ML-r2SCAN predicts that KO3(110) (P21/c) (from the bulk band edges) has an ionization potential of 5.15 eV. ML-HSE06 gives Cs3GaAg2S10(011) (P212121) (from the bulk band edges) an ionization potential of 4.86 eV. ML-HSE06 gives Ba3WSn2O9(231) (I-4) (from the bulk band edges) an ionization potential of 3.64 eV. ML-r2SCAN predicts that FeGa2O4(001) (I-4) (from the bulk band edges) has an ionization potential of 5.40 eV. ML-HSE06 gives the (01-11) surface of Fe8Ti3O18 (P3) (from the bulk band edges) an ionization potential of 7.60 eV. ML-HSE06 gives Cs2Rb2TiO4(001) (C2/m) (from the bulk band edges) an ionization potential of 3.22 eV. ML-r2SCAN predicts that La2AlWN5(100) (P-1) (from the bulk band edges) has an ionization potential of 4.54 eV. ML-HSE06 gives Na3BiSc2Se6(100) (C2/m) (from the bulk band edges) an ionization potential of 5.31 eV. ML-r2SCAN gives Sr3Sn2O7(001) (I4/mmm) (from the bulk band edges) an ionization potential of 4.67 eV. ML-HSE06 predicts that Ba3MnAs2O9(110) (C2/c) (from the bulk band edges) has an ionization potential of 4.80 eV. ML-HSE06 predicts that Y2MgMoO6(001) (Pmmn) (from the bulk band edges) has an ionization potential of 4.12 eV. ML-HSE06 gives AlB3O6(10-11) (P63/mmc) (from the bulk band edges) an ionization potential of 9.36 eV. ML-r2SCAN gives K2Mg4O7(010) (P-1) (from the bulk band edges) an ionization potential of 3.67 eV. ML-r2SCAN gives BaMg3ScGaO7(10-10) (P63mc) (from the bulk band edges) an ionization potential of 5.43 eV. ML-r2SCAN+U gives FePO4(110) (Pna21) (from the bulk band edges) an ionization potential of 8.93 eV. ML-HSE06 predicts that LiAc3Ta3Se2N7(001) (P-1) (from the bulk band edges) has an ionization potential of 5.02 eV.